formula	space group	functional	remark	predicted band gap [eV]
HgBe7Te8	P-42m	ML-hybrid DFT (HSE06)	-	2.04
As2InZnO4	P-3m1	ML-hybrid DFT (HSE06)	-	0.00
BaPb(BO3)2	R-3	ML-hybrid DFT (HSE06)	-	3.57
TiPoO4	Cc	ML-GW (G₀W₀@r2SCAN)	-	3.99
Ca2NiSnO6	R-3m	ML-hybrid DFT (HSE06)	-	2.29
starovaite (KCu5V3O13)	-	ML-hybrid DFT (HSE06)	-	3.32
neodymium(III) perchlorate	P6_3/m	ML-hybrid DFT (HSE06)	4f levels left out	7.27
Zr(ThN2)2	P1	ML-G₀W₀@HSE06 with spin-orbit coupling	-	2.13
Al2RuO5	Cmcm	ML-hybrid DFT (HSE06)	-	1.86
MnGd3(CO4)4	Pm	ML-hybrid DFT (HSE06)	-	2.44
Ga4SnSb2S	I-42m	ML-HSE06+D3	-	0.61
Cs3Sc(PO4)2	P2_1	ML-hybrid DFT (HSE06)	-	6.39